Task: estimate the ML-r2SCAN+U result for MgCaMnGaO5 (space group P21/c) (remark: without LO-TO splitting).
Answer: top zone-centre optical mode 733 cm^-1